Estimated by a model fitted to DFT

silicon, nearest-neighbor pair of a Mn interstitial and a C_Si substitution
functional: ML-estimated HSE06
remark: shallow levels aren't counted
E(+2/+1) − E_VBM: 0.25 eV

InGaZnO4 (space group P2/m), Y substituting for In adjacent to substitutional Re on the Zn site, an ordered alloy
functional: ML-estimated HSE06
binding energy (positive if they attract) (Re_Zn(+3) + Y_In(0) → Re_Zn–Y_In(+3)): 0.07 eV

diamond-cubic Ge (space group Fd-3m), Mo on Ge's site next to interstitial Co
functional: ML-predicted HSE06
binding energy (positive if they attract) (Mo_Ge(0) + Co_i(+1) → Mo_Ge–Co_i(+1)): 0.37 eV

argutite (GeO2), single Ga atom replacing Ge in the first coordination shell of the As_O substitutional defect
functional: ML-predicted HSE06
remark: shallow levels aren't counted
+4/+2 transition level relative to the CBM (downward): 2.48 eV

fluorite CeO2, B on Ce's site next to interstitial C
functional: ML-estimated HSE06
neutral binding energy: 4.41 eV

In0.5Ga0.5As, with In and Ga in alternate (001) planes (the real alloy is mostly random), nearest-neighbour pair of N on the As sublattice and O on the As sublattice
functional: ML-estimated HSE06
binding energy (positive if they attract) (between neutral defects): 0.13 eV

3C-SiC (space group F-43m), Ag on C's site next to S on C's site
functional: ML-HSE06
remark: shallow levels aren't counted
transition level above valence band (+3/+2): 0.14 eV

monoclinic ZrO2, single Nb atom replacing Zr adjacent to one Cu atom in an interstitial position
functional: estimated HSE06
neutral binding energy: 0.94 eV

wurtzite BeO, complex of the C-on-O substitution and the I-on-O substitution at nearest-neighbour separation
functional: estimated HSE06
binding energy (positive if they attract) (C_O(0) + I_O(+1) → C_O–I_O(+1)): 1.31 eV

α-Al2O3, Fe atom at an interstitial site, q = +1
functional: ML-HSE06
hopping barrier for long-range diffusion: 2.56 eV

hafnon, HfSiO4, V_Hf defect next to C at an interstitial site
functional: surrogate HSE06
remark: shallow levels aren't counted
position of the -2/-3 level above the VBM: 4.53 eV

zinc-blende ZnSe, interstitial Zr atom in the 0 charge state
functional: surrogate HSE06
diffusion barrier: 1.26 eV

monoclinic HfO2, complex of selenium in place of one oxygen atom and interstitial oxygen
functional: ML-HSE06
remark: shallow levels aren't counted
transition level above valence band (0/-2): 3.05 eV

zinc-blende ZnTe, Ga atom at an interstitial site with charge 0
functional: ML-r2SCAN
migration barrier: 0.98 eV

TiSi2, Mg_Si bound to a nearest-neighbour Si vacancy, C54
functional: surrogate r2SCAN
diffusion barrier: 1.34 eV

bixbyite In2O3, Ag_In-O_i complex
functional: ML-estimated HSE06
binding energy of the pair in charge state +2: 0.92 eV

HfZrO4 (space group Pc), Sc substituting for Hf adjacent to Li substituting for Hf, an ordered alloy
functional: ML-HSE06
remark: shallow levels aren't counted
thermodynamic -2/-4 level above the valence band: 1.93 eV

ZrN, B(Zr) diffusing via V(Zr), rock-salt
functional: surrogate r2SCAN
kinetic barrier to long-range diffusion: 3.22 eV

2H-MoS2 (space group P63/mmc), nearest-neighbour pair of Hf at a site normally held by Mo and an interstitial K atom
functional: ML-HSE06
complex binding energy for total charge 0: 0.52 eV

zinc-blende SiGe, complex of B substituting for Si and La replacing a Si atom, an ordered alloy
functional: ML-predicted HSE06
binding energy (positive if they attract) (B_Si(-1) + La_Si(+1) + h⁺ → B_Si–La_Si(+1)): 0.72 eV

wurtzite GaN, nitrogen vacancy paired with a missing nitrogen atom
functional: estimated HSE06
remark: shallow levels aren't counted
+1/0 level below the conduction band minimum: 0.72 eV

β-Si3N4 (space group P63/m), Hf on Si's site next to a vacancy of Si
functional: surrogate HSE06
remark: shallow levels aren't counted
location of ε(+1/0) above the valence band edge: 0.12 eV

Pt (space group Fm-3m), vacancy-mediated niobium diffusion, fcc, on Pt's site, paired with a vacancy of Pt
functional: surrogate r2SCAN
migration enthalpy: 1.43 eV

zinc-blende InP, iodine atom occupying a phosphorus site paired with substitutional nitrogen on the phosphorus sublattice
functional: ML-estimated HSE06
neutral-state association energy: 0.23 eV